Rough figures, taken from calculations and perturbed at random

Q: What does approximate HSE06 give for the nearest-neighbour configuration of a vacancy on the O sublattice and the O monovacancy in hexagonal La2O3 (remark: v_O–v_O(+4) may not be converged)?
A: The binding energy of the pair in charge state +4 is -0.66 eV.

Q: What does approximate HSE06 give for the interstitial Au atom in charge state +1 in Y3Al5O12 (garnet)?
A: The migration barrier (in all three dimensions) is 0.64 eV.

Task: estimate the approximate HSE06 result for a complex of S substituting for O and a F_i interstitial in α-quartz SiO2 in P3221 (remark: F_i can rearrange into a lower defect).
Answer: binding energy for all-neutral constituents 2.14 eV

Q: What does approximate HSE06 give for a nearest-neighbor pair of interstitial Ga and a Sc atom occupying a Ga site in wurtzite GaN (remark: Sc_Ga–Ga_i(+1) has rearranged away from the named sites)?
A: The energy gain upon Sc_Ga(0) + Ga_i(+1) → Sc_Ga–Ga_i(+1) is 0.5 eV.

Task: estimate the approximate r2SCAN result for O(C) diffusing via V(C) in TaC (rock-salt).
Answer: hopping barrier for long-range diffusion (in all three dimensions) 3.33 eV

Q: What does approximate HSE06 give for the nearest-neighbour configuration of Ga at a site normally held by Al and the Mg-on-Al substitution in θ-Al2O3?
A: The binding energy associated with Ga_Al(0) + Mg_Al(+1) → Ga_Al–Mg_Al(+1) is -0.07 eV.

Q: What does approximate HSE06 give for the Nb_Mo-V_Mo pair in bulk 2H-MoS2?
A: The binding energy for all-neutral constituents is 0.57 eV.

Q: What does approximate HSE06 give for B on the Si sublattice next to the H_i defect in hafnon, HfSiO4?
A: The binding energy for all-neutral constituents is 5.89 eV.

Task: estimate the approximate r2SCAN result for Sr(Ti) diffusing via V(Ti), q = -6 in TiO2 (anatase) (remark: The guest and the vacancy have formal charges of one sign, so they may repel, and be kept together only by the definition).
Answer: activation energy for migration (along [1 0 0]) 1.66 eV

Q: What does approximate HSE06 give for a single La atom replacing Hf directly beside La on the Hf sublattice in monoclinic HfO2?
A: The complex binding energy with E_F at the conduction band's bottom is -0.06 eV.

Task: estimate the approximate HSE06 result for interstitial O next to interstitial O in c-In2O3.
Answer: pair binding energy for a Fermi level at the host's own trapped hole's level -1.17 eV

Task: estimate the approximate HSE06 result for B on Si's site in β-Si3N4.
Answer: transition level above valence band (0/-1) 1.31 eV

Q: What does approximate HSE06 give for Ca on Al's site in w-AlN?
A: The 0/-1 level relative to the VBM is 1.44 eV.

Task: estimate the approximate HSE06 result for one F atom in place of a host O atom next to N on the O sublattice in bixbyite Y2O3.
Answer: +1/0 thermodynamic level (from VBM) 2.55 eV

Task: estimate the approximate HSE06 result for a H atom at an interstitial site beside substitutional B on the C sublattice in 4H-SiC.
Answer: binding energy in the neutral charge state 3.42 eV

Q: What does approximate HSE06 give for a complex of La on the Hf site and a Ti atom occupying a Hf site in Hf0.5Zr0.5O2 in hafnia's polar orthorhombic form, with Hf and Zr in alternate (001) planes (remark: the host may rearrange around La_Hf–Ti_Hf(+1); the host may rearrange around La_Hf–Ti_Hf(+2))?
A: The E_C − ε(+2/+1) is 5.15 eV.